Machine-learning estimates, not calculations

With ML-estimated r2SCAN+rVV10, we obtain for Ti2AlC (0001) deposited on HfIr3 (100) an interfacial work of separation of 6.25 J/m2. Calculations on Cu3Au (111)/LiTaO3 (10−10) with ML-estimated r2SCAN+rVV10 (remark: this method failed a lab check: a work of adhesion's change between two substrates) yield an interfacial work of separation of 0.85 J/m2. Calculations on Fm-3m Ni(111) on P63/mmc LiNbO2(0001) with ML-estimated r2SCAN+rVV10 (remark: this method failed a lab check: work of separation) yield an interfacial work of separation of 1.13 J/m2. Calculations on CuAu (110) deposited on NiGe (101) with ML-estimated r2SCAN+rVV10 yield an interfacial work of separation of 2.7 J/m2. Calculations on P63/mmc WB2(0001) on P6/mmm VB2(10-11) with ML-estimated r2SCAN+rVV10 yield an interfacial work of separation of 5.3 J/m2. With ML-estimated r2SCAN+rVV10, we obtain for Au (111) deposited on Cu2HgSiTe4 (001) (remark: this method failed a lab check: work of separation) an interfacial work of separation of 0.99 J/m2. Calculations on Ba2ZnBi2 (011) deposited on GaGeTe (0001) with ML-estimated r2SCAN+rVV10 yield an interfacial work of separation of 0.35 J/m2. With ML-estimated r2SCAN+rVV10, we obtain for Sr(111) on PdSi(111) (MnP structure) (remark: this method has passed no lab check, and failed one on pairs that react) an interfacial work of separation of 2.08 J/m2. Calculations on BaNb4O6 (001) deposited on cubic GeTe (100) with ML-estimated r2SCAN+rVV10 (remark: this method failed a lab check: work of separation) yield an interfacial work of separation of 1.05 J/m2. With ML-estimated r2SCAN+rVV10, we obtain for Nb(110) on K-ended KMgF3(001) (cubic perovskite structure) (remark: this method failed a lab check: a work of adhesion's change between two substrates) an interfacial work of separation of 0.34 J/m2. Calculations on AlTi4N3 (0001) deposited on Sr2Nb2O7 (010) with ML-estimated r2SCAN+rVV10 (remark: this method failed a lab check: work of separation) yield an interfacial work of separation of 2.72 J/m2. Calculations on NiGe (001) deposited on VIr3 (100) with ML-estimated r2SCAN+rVV10 yield an interfacial work of separation of 4.08 J/m2. With ML-estimated r2SCAN+rVV10, we obtain for tetragonal MoO2 (100) deposited on β-W (110) an interfacial work of separation of 3.2 J/m2. Calculations on W2C (010) deposited on CuTe (001) with ML-estimated r2SCAN+rVV10 yield an interfacial work of separation of 1.64 J/m2. Calculations on Pt2Si (100) deposited on Ru (10-10) with ML-estimated r2SCAN+rVV10 yield an interfacial work of separation of 4.2 J/m2. Calculations on CuPd (110)/InTaO4 (−111) with ML-estimated r2SCAN+rVV10 (remark: this method failed a lab check: a work of adhesion's change between two substrates) yield an interfacial work of separation of 1.25 J/m2. With ML-estimated r2SCAN+rVV10, we obtain for PrH2 (111) deposited on Ti2O (01-11) an interfacial work of separation of 1.65 J/m2. Calculations on RbHoSe2 (10-14) deposited on AlSb (110) with ML-estimated r2SCAN+rVV10 yield an interfacial work of separation of 0.54 J/m2. With ML-estimated r2SCAN+rVV10, we obtain for WN (10-10) deposited on BaMg2Bi2 (0001) (remark: this method failed a lab check: work of separation) an interfacial work of separation of 0.92 J/m2. Calculations on MgCl2 (0001) deposited on Hf2N2S (01-11) with ML-estimated r2SCAN+rVV10 yield an interfacial work of separation of 0.22 J/m2. With ML-estimated r2SCAN+rVV10, we obtain for Fm-3m NiSi2(111) on C2/c MgGeO3(11-1) (remark: this method failed a lab check: work of separation) an interfacial work of separation of 1.43 J/m2. With ML-estimated r2SCAN+rVV10, we obtain for AlF3 (10-11) deposited on cubic C (111) an interfacial work of separation of 1.82 J/m2. Calculations on I-43d Sc4C3(100) on P42/mmc PtS(101) with ML-estimated r2SCAN+rVV10 yield an interfacial work of separation of 2.75 J/m2. Calculations on SrSn (010) deposited on TiTe2 (0001) with ML-estimated r2SCAN+rVV10 yield an interfacial work of separation of 0.97 J/m2.